{"compound": "Ca3BiAs", "space_group": "Pmmn", "system": "at 300 K", "method": "ML-r2SCAN+rVV10", "phonon frequency below which 90% of the heat is carried [1/cm]": 175}
{"compound": "Cu3 Mo2 S9", "space_group": "P-1", "system": "at 300 K", "method": "ML-r²SCAN", "phonon frequency below which 90% of the heat is carried [1/cm]": 102}
{"compound": "Gd4 Ni3 O15 Ra3 Tb2", "space_group": "Immm", "system": "at 300 K", "method": "ML-r2SCAN+U", "phonon frequency below which 90% of the heat is carried [1/cm]": 264}
{"compound": "Li3Si2Te6Se4", "space_group": "P1", "system": "at 300 K", "method": "ML-r²SCAN", "phonon frequency below which 90% of the heat is carried [1/cm]": 60.8}
{"compound": "Br6 K3 Na1 Rb2", "space_group": "C2/m", "system": "at 300 K", "method": "ML-r2SCAN+rVV10", "phonon frequency below which 90% of the heat is carried [1/cm]": 74.3}
{"compound": "Al1 As3 K1 Na5", "space_group": "P-1", "system": "at 300 K", "method": "ML-r2SCAN+rVV10", "phonon frequency below which 90% of the heat is carried [1/cm]": 143}
{"compound": "B1 Br1 Mg2 N2", "space_group": "R-3m", "system": "at 300 K", "method": "ML-r²SCAN", "phonon frequency below which 90% of the heat is carried [1/cm]": 242}
{"compound": "BaGeAs2Se8", "space_group": "P-3", "system": "at 300 K", "method": "ML-r2SCAN+rVV10", "phonon frequency below which 90% of the heat is carried [1/cm]": 155}
{"compound": "Cu2GeO4", "space_group": "R-3c", "system": "at 300 K", "method": "ML-r2SCAN+U", "phonon frequency below which 90% of the heat is carried [1/cm]": 163}
{"compound": "C1 N2 Ni1", "space_group": "P6_3/mmc", "system": "at 300 K", "method": "ML-r²SCAN", "phonon frequency below which 90% of the heat is carried [1/cm]": 232}
{"compound": "Hg1 Pt1 S2", "space_group": "I-42d", "system": "at 300 K", "method": "ML-r²SCAN", "phonon frequency below which 90% of the heat is carried [1/cm]": 127}
{"compound": "Cu1 La2 O1 P2", "space_group": "C2/m", "system": "at 300 K", "method": "ML-r²SCAN", "phonon frequency below which 90% of the heat is carried [1/cm]": 123}
{"compound": "B2 Br1 Cl1 Eu4 N4", "space_group": "R-3m", "system": "at 300 K", "method": "ML-r²SCAN", "phonon frequency below which 90% of the heat is carried [1/cm]": 101}
{"compound": "Pb1 S3 Sc1", "space_group": "R-3", "system": "at 300 K", "method": "ML-r2SCAN+rVV10", "phonon frequency below which 90% of the heat is carried [1/cm]": 137}
{"compound": "B2 Ba1 C2", "space_group": "I4/mcm", "system": "at 300 K", "method": "ML-r²SCAN", "phonon frequency below which 90% of the heat is carried [1/cm]": 584}
{"compound": "O3 Te1 Zr1", "space_group": "P4_1", "system": "at 300 K", "method": "ML-r²SCAN", "phonon frequency below which 90% of the heat is carried [1/cm]": 140}
{"compound": "Na2SnP2S6", "space_group": "P-3", "system": "at 300 K", "method": "ML-r2SCAN+rVV10", "phonon frequency below which 90% of the heat is carried [1/cm]": 136}
{"compound": "Hf2 Se6 Ti1", "space_group": "P2_1/c", "system": "at 300 K", "method": "ML-r2SCAN+rVV10", "phonon frequency below which 90% of the heat is carried [1/cm]": 89}
{"compound": "Ge1 Mg2 Mn1 S4", "space_group": "I-4", "system": "at 300 K", "method": "ML-r²SCAN", "phonon frequency below which 90% of the heat is carried [1/cm]": 116}
{"compound": "Ca2NiTiO6", "space_group": "R-3", "system": "at 300 K", "method": "ML-r2SCAN+U", "phonon frequency below which 90% of the heat is carried [1/cm]": 421}
{"compound": "Ga1 Na1 O6 Sb1 Y1", "space_group": "Pc", "system": "at 300 K", "method": "ML-r2SCAN+U", "phonon frequency below which 90% of the heat is carried [1/cm]": 192}
{"compound": "B7 I1 P10", "space_group": "P-31m", "system": "at 300 K", "method": "ML-r²SCAN", "phonon frequency below which 90% of the heat is carried [1/cm]": 297}
{"compound": "Ba1 P2 S8 Sn1", "space_group": "P-3", "system": "at 300 K", "method": "ML-r2SCAN+rVV10", "phonon frequency below which 90% of the heat is carried [1/cm]": 191}
{"compound": "ZnGeZrO6", "space_group": "P-31c", "system": "at 300 K", "method": "ML-r²SCAN", "phonon frequency below which 90% of the heat is carried [1/cm]": 212}
{"compound": "S4 Sr5 Te1", "space_group": "Immm", "system": "at 300 K", "method": "ML-r2SCAN+rVV10", "phonon frequency below which 90% of the heat is carried [1/cm]": 118}
{"compound": "Ca2 N2 Ni1", "space_group": "I4/mmm", "system": "at 300 K", "method": "ML-r²SCAN", "phonon frequency below which 90% of the heat is carried [1/cm]": 216}
{"compound": "O6 Pd1 V2", "space_group": "Pmna", "system": "at 300 K", "method": "ML-r²SCAN", "phonon frequency below which 90% of the heat is carried [1/cm]": 292}
{"compound": "Bi1 Ho1 Mn2 P2 S2", "space_group": "P3m1", "system": "at 300 K", "method": "ML-r²SCAN", "phonon frequency below which 90% of the heat is carried [1/cm]": 115}
{"compound": "La4 O4 Se2 Te1", "space_group": "Amm2", "system": "at 300 K", "method": "ML-r²SCAN", "phonon frequency below which 90% of the heat is carried [1/cm]": 215}
{"compound": "Na4O3", "space_group": "I41/amd", "system": "at 300 K", "method": "ML-r²SCAN", "phonon frequency below which 90% of the heat is carried [1/cm]": 214}
{"compound": "Fe1 In12 Mn2 O21", "space_group": "P2_1/m", "system": "at 300 K", "method": "ML-r2SCAN+U", "phonon frequency below which 90% of the heat is carried [1/cm]": 133}
{"compound": "Ba1 Co1 Pr2 S5", "space_group": "I4mm", "system": "at 300 K", "method": "ML-r²SCAN", "phonon frequency below which 90% of the heat is carried [1/cm]": 131}